A machine-learned model estimated all of the following values to approximate the stated functional; they are not calculations or measurements. Some random noise has been added.

Density functional theory with estimated HSE puts the binding energy of the complex (positive if bound) for neutral pair from neutral constituents for a defect pair of a palladium interstitial defect and molybdenum replacing zinc in ZnTe (zinc telluride) (F-43m) at 0.9 eV.
Density functional theory with estimated HSE puts the binding energy for neutral defects (positive if bound) for the (Nᵢ + Ba_Hf) complex in monoclinic hafnium dioxide (P2₁/c) at about 1.8 eV.
Here the E_b for neutral pair from neutral constituents (positive means attraction) for the Se_P–Cr_In pair in InP is given by estimated HSE as 0.5 eV.
The estimated HSE functional places the pairing energy for neutral pair from neutral constituents (isolated defects minus complex) for the hafnium-scandium pair (Hf_i–Sc_In) in bixbyite diindium trioxide at 0.5 eV.
The estimated HSE prediction for the pair binding energy (neutral charge states, negative if unbound) of the Bi_Mo substitutional defect in the first coordination shell of the Au_Te substitutional defect in 1L-MoTe2 is 1.08 eV.
With exchange and correlation described by estimated HSE, the binding energy Eb (neutral pair from neutral constituents, positive = bound) for substitutional nitrogen on the arsenic site neighboring scandium in an interstitial position (N_As–Sc_i) in cubic AsB is about 2.3 eV.
